Estimates, from a fitted model

Columns: ML-estimated Debye temperature [kelvin]; ML-estimated hardness [gigapascals]; ML-estimated thermal conductivity [W/(m K)]; ML-estimated average volume per atom [Å³]
Ni3Fe3PSb2: 310 5.1 9 13.8
PtHf7: 210 3.9 9 21
LaCu3Ta4O12 (Im-3): 430 10 1.8 11.9
Li0.99As0.01: 300 0.08 69 21
cubic Co0.9Fe0.1 (Im-3m, no. 229): 440 2.1 100 11.4
Be0.44Zn0.56Se: 330 2.7 6.8 20
TaSe1.76S0.24 (P63/mmc): 200 3.3 4.1 22
CrGdGe3: 270 5.1 4.4 18.1
Ca4As2S: 340 3.1 1.8 25
Pd4AuLu: 250 4.0 33 16.5
Cs6RuBi2: 88 0.67 0.55 46
tetragonal CaPtGe0.97Si0.03 (I41md, no. 109): 220 4.6 14 20
tetragonal Pt2Zn2Y (I4/mmm, no. 139): 220 3.8 42 17.9
LuB4Au: 480 18 28 10.7
Nb0.37Mo0.63: 390 4.4 120 16.4
HfCo4Al8: 520 9 19 13.9